* tetragonal Ca6LaMg6Co9 in P4/mmm: ML-DFT (r2SCAN) electronic DOS at the Fermi energy 0.492 per eV per atom
* trigonal Hf6Fe7CoGe2 in P3m1: ML-DFT (r2SCAN) magnetization 0.040 T